At the ML-r2SCAN+rVV10 with HSE06 band edges level, Pm-3m NiAl(110) on I-42d AgInS2(101) (remark: this method failed a lab check) shows an electron barrier of 0.07 eV.
According to ML-r2SCAN+rVV10 with HSE06 band edges, CsCl-type NdHg(110) deposited on tetragonal Cu2S(101) (remark: this method failed a lab check; 4f levels left out) has an electron barrier of 0.38 eV.
According to ML-r2SCAN+rVV10 with HSE06 band edges, fcc Ag(100) deposited on tetragonal SnO2(110), coincidence cell 2 (remark: this method failed a lab check) has an electron barrier of -0.21 eV.
At the ML-r2SCAN+rVV10 with HSE06 band edges level, Pm-3m FeRh(110) on R-3m Bi2Se3(0001) (remark: this method failed a lab check) shows an electron barrier of -0.71 eV.
At the ML-r2SCAN+rVV10 with HSE06 band edges level, P213 CoSi(110) on F-43m CdS(100) (remark: this method failed a lab check) shows an electron barrier of 0.52 eV.
At the ML-r2SCAN+rVV10 with HSE06 band edges level, hexagonal Re(10-10) deposited on tetragonal BaCu2O2(001) (remark: this method failed a lab check) shows an electron barrier of 0.75 eV.
According to ML-r2SCAN+rVV10 with HSE06 band edges, orthorhombic AuSn4(110) deposited on half-Heusler VFeSb(110) (remark: this method failed a lab check) has an electron barrier of 0.66 eV.
According to ML-r2SCAN+rVV10 with HSE06 band edges, monoclinic NbSb2(001) deposited on chalcopyrite AgInTe2(001) (remark: this method failed a lab check) has an electron barrier of 0.48 eV.
According to ML-r2SCAN+rVV10 with HSE06 band edges, orthorhombic PtSi(100) deposited on hexagonal YCuO2(11-20), coincidence cell 3 (remark: this method failed a lab check) has an electron barrier of 1.70 eV.
At the ML-r2SCAN+rVV10 with HSE06 band edges level, hexagonal AuSn(10-11) deposited on zinc-blende AlSb(110) (remark: this method failed a lab check) shows an electron barrier of 1.06 eV.
According to ML-r2SCAN+rVV10 with HSE06 band edges, P63/m Nb3S4(10-10) on P-3m1 HfS2(0001) (remark: this method failed a lab check) has an electron barrier of 0.29 eV.
At the ML-r2SCAN+rVV10 with HSE06 band edges level, hexagonal Hf(10-10) deposited on monoclinic Sr2TiO4(001), coincidence cell 2 (remark: this method failed a lab check) shows an electron barrier of 1.28 eV.
According to ML-r2SCAN+rVV10 with HSE06 band edges, Cmcm CrB(111) on I4/mmm KAgO(101) (remark: this method failed a lab check) has an electron barrier of 1.12 eV.
According to ML-r2SCAN+rVV10 with HSE06 band edges, cubic RuAl(100) deposited on orthorhombic AlInN2(010) [wurtzite (10-10)] (remark: this method failed a lab check) has an electron barrier of 0.74 eV.
According to ML-r2SCAN+rVV10 with HSE06 band edges, tetragonal W5Si3(110) deposited on rhombohedral MgPSe3(0001) (remark: this method failed a lab check) has an electron barrier of 1.69 eV.
At the ML-r2SCAN+rVV10 with HSE06 band edges level, Pm-3m ScPt3(111) on Pnma Ca3AsN(100) (remark: this method failed a lab check) shows an electron barrier of 1.33 eV.
According to ML-r2SCAN+rVV10 with HSE06 band edges, fcc Pt(111) deposited on tetragonal KAlF4(102) (remark: this method failed a lab check) has an electron barrier of 4.24 eV.
According to ML-r2SCAN+rVV10 with HSE06 band edges, ZrSi2-type HfGe2(010) deposited on cubic SrO(100) (remark: this method failed a lab check) has an electron barrier of 0.86 eV.
At the ML-r2SCAN+rVV10 with HSE06 band edges level, hexagonal SrAg5(0001) deposited on rhombohedral NaYS2(10-14), coincidence cell 2 (remark: this method failed a lab check) shows an electron barrier of 0.60 eV.
According to ML-r2SCAN+rVV10 with HSE06 band edges, cubic TiN(100) deposited on cubic Ar(111) (remark: this method failed a lab check) has an electron barrier of 2.12 eV.
According to ML-r2SCAN+rVV10 with HSE06 band edges, hexagonal Ru2B3(10-10) deposited on fluorite-type HgF2(111) (remark: this method failed a lab check) has an electron barrier of -0.11 eV.
According to ML-r2SCAN+rVV10 with HSE06 band edges, I41/amd Sn(110) on Pnma MoO3(100) (remark: this method failed a lab check) has an electron barrier of 0.30 eV.
According to ML-r2SCAN+rVV10 with HSE06 band edges, I4/mmm La2BiO2(101) on I-4 Cu2ZnSnS4(100) (remark: this method failed a lab check) has an electron barrier of 0.54 eV.
At the ML-r2SCAN+rVV10 with HSE06 band edges level, fcc Pt(110) deposited on cubic PbSe(110) (remark: this method failed a lab check) shows an electron barrier of -0.03 eV.